Estimates, from a fitted model

Columns: ML-estimated enthalpy of formation ΔH_f [eV/atom]; ML-estimated linear thermal expansion coefficient [10⁻⁶/K]; ML-estimated thermal conductivity k [W/m·K]
CsAlH4 (space group Fm-3m): -0.31 29.5 2.13
potassium dichloroargentate: -1.4 34.2 0.89
Cr1.87Fe0.13O3: -2.3 7.2 10.8
CaLa2Ta2N6 (space group I4/mmm): -1.5 10.1 2.65
LiBrO3: -0.74 43.2 1.43
LiYbFeHI3: -1.0 24.9 0.95
KSrFeGe2O7: -2.2 9.6 2.06
Ba2NCl: -1.6 17.0 1.29
SrSn2F6: -3.0 21.8 1.03
Co3RuS5O20: -1.5 12.3 3.15
cadmium nitride: 0.25 14.0 6.5
BiTbO3 (space group Pnma): -2.5 10.7 1.33
Nb2Fe3Si: -0.38 9.1 8.3
Rb2ReI6: -0.8 34.0 0.59
NiRh2: 0.02 10.0 85
Rb8Zn3Ni2Br18: -1.5 31.1 0.54
platinum(III) oxide: -0.52 6.0 41.7
SrZn3Ag2F10: -2.5 16.2 1.06
Cd3WCl12: -1.2 25.1 0.71
Cr2BN: -0.60 9.2 26.8
CaCu3O4: -1.4 13.6 5.4
Na4Li5La3O9: -2.6 18.6 2.24
FeH8BrO8: -0.8 24.4 1.54
Rb4Hf3Se14: -1.1 24.1 0.88
scandium bromide: -2.0 23.6 1.70
ZnH2SeCl2: -0.8 22.2 1.08
Sn2As: -0.10 16.8 19.4
SnH8N2Br6: -0.61 31.6 1.07
Cs2RbLuCl6 (space group Fm-3m): -2.5 31.4 0.77
MgBi: -0.27 18.5 16.2
ZrSb: -0.9 10.5 10.4
Bi2Te2HBr3: -0.43 23.4 0.53